Estimates, from a fitted model

For each compound: ML-estimated static dielectric constant; ML-estimated band gap [eV]; ML-estimated melting point [K]
Ba₅I₂Ta₂O₁₅ = 23.4, 3.65, 1700
BaCu3Ge4O12 = 10.3, 2.65, 1500
Mo₀.₉₂S₀.₀₈O₂ = 15.9, 1.30, 1500
Ca₅V₄O₁₅ = 10.1, 3.14, 1500
SbF₅ = 4.89, 6.38, 370
Ca₄LaTm₃O₁₀ = 19.8, 5.52, 2200
Ba₃TmTa₃O₁₂ = 27.5, 4.22, 2000
Rb₁₄EuNb₂Cd₂As₁₀ = 11.4, 0.98, 1000
Li2Al2B2O7 = 5.9, 6.96, 1300
MnPO₄ = 8.2, 2.43, 1300
Ba₂BeGe₂O₇ = 8.8, 5.34, 1800
Cu₀.₃₇Fe₀.₆₃O = 16.9, 1.21, 1500
AgTa₀.₇₆Nb₀.₂₄O₃ = 323, 2.97, 1600
Ba₂DyTa₀.₄Nb₀.₆Ce₀.₀₁₈O₆.₀₄ = 38.6, 3.81, 2600
Nd₂Ti₂SiO₉ = 24.4, 3.50, 1800
BeSeF₄ = 4.43, 5.04, 530
Rb₂SeCoI₂O₁₂ = 7.4, 2.80, 850
Ba₂Ga₀.₉₅Mn₀.₀₅NbCe₀.₀₁₈O₆.₀₄ = 30.5, 3.04, 2000
CsSON = 5.9, 3.78, 560
GaTmSe₃ = 12.4, 2.04, 1300
SrCS₃ = 9.6, 3.77, 970
CdO3Zr = 19.8, 4.31, 2100
FeSbNO₂ = 16.5, 1.67, 1100
GdSnAsO₆ = 12.6, 4.55, 1800